# A fitted model's guesses for materials that may not exist (not simulated directly)

Calculations on Li11Fe4 (Fm-3m) with ML-DFT-r2SCAN yield a predicted band gap of 0.00 eV.